crystal & space group & functional & result \\
\hline
CaCdAg4O4 & I41/amd & ML-HSE06 & clamped-ion dielectric permittivity ε(∞) 5.31 \\
Ge1 In2 Pt1 S4 Te1 & C2/c, monoclinic & ML-r2SCAN & r2SCAN electronic dielectric constant 9.5 \\
Ac2 Mo1 O6 & Fmm2, orthorhombic & ML-HSE06 & clamped-ion dielectric permittivity ε(∞) 3.73 \\
Mg1 O3 Si1 & Pnma, orthorhombic & ML-HSE06 & clamped-ion dielectric permittivity ε(∞) 3.14 \\
F4 Rb1 Ru1 & P2_1/c, monoclinic & ML-HSE06 & clamped-ion dielectric permittivity ε(∞) 2.47 \\
Co1 Cr2 O8 Zn1 & C2/m, monoclinic & ML-HSE06 & clamped-ion dielectric permittivity ε(∞) 4.49 \\
Hf1 O6 Pd1 Zr1 & I-4m2, tetragonal & ML-r2SCAN & r2SCAN electronic dielectric constant 6.86 \\
Li1 Nb1 O3 & Pca2_1, orthorhombic & ML-r2SCAN & r2SCAN electronic dielectric constant 4.80 \\